Formula & Space group & Method & Unscreened plasma energy of free electrons [eV] \\
\hline
Y3RhZn & Fmmm & ML-r²SCAN & 2.57 \\
ScPd2Ge3 & I4/mmm & ML-r²SCAN & 4.14 \\